# Learned estimates of DFT results for materials that may not exist

compound; theory; remark; electron barrier [eV]
monolayer Sb2Te3 on Ti2CCl2; ML-r2SCAN+rVV10 with HSE06 band edges; this method failed a lab check; 0.23
MoSi2(110) contact to 1L-WSi2N4; ML-r2SCAN+rVV10 with HSE06 band edges; this method failed a lab check; 0.83